Surrogate-model predictions

tetragonal Mn₂Au(103) on a hexagonal Os(10-10) substrate by ML-r2SCAN+rVV10 -> ideal work of separation 4.2 J/m^2
cubic MgAg(100) on an orthorhombic PtGe₂(110) substrate by ML-r2SCAN+rVV10 -> ideal work of separation 1.83 J/m^2
monoclinic Ba₃P₁₄(010) on a tetragonal Bi₂MgO₆(110) substrate by ML-r2SCAN+rVV10 -> ideal work of separation 3.02 J/m^2
interface between RuAl(110) and NiSi(111) by ML-r2SCAN+rVV10 (remark: this method has passed no lab check, and failed one on pairs that react) -> ideal work of separation 4.23 J/m^2